Estimates, from a fitted model

Each compound, then its ML-estimated highest zone-centre phonon frequency [cm⁻¹]
Yb₀.₉₅C₆Se₀.₀₅: 1544
Rb₄Mg₃F₁₀: 457
CBrAs: 1418
Cs₄CdP₂: 339
YCuO₄: 789
Cs₂BiIO₆ (Fm3̄m): 663
Ca3AsH3N2: 2363
La₄SmGa₃O₁₂: 706